Predictions of a model fitted to DFT for known or invented materials (not calculations):

Crystal, Space group, Case, Functional, Remark, Result
"CaSn₀.₅Ge₀.₅O₃–PbTiO₃ heterointerface, strained to La₀.₅Y₀.₅Ga₀.₂₅Sc₀.₇₅O₃ (001)", -, -, an ML model of a dielectric-dependent hybrid with spin–orbit coupling, this method failed a lab check, valence-band offset (first layer minus the second layer) -1.76 eV
cubic ordered Hf₀.₂₅Ti₀.₇₅O, "Pm3̄m, no. 221", "one hafnium and one titanium atom with their lattice sites swapped, charge: 0", ML-DFT (r2SCAN), -, antisite pair formation energy (nearby sites) -0.19 eV